Estimates for ideal, clean interfaces

estimated r²SCAN+rVV10 predicts that hexagonal Ti2InN(0001)/tetragonal tantalum dioxide (110) has an ideal work of separation of 3.47 J m-2.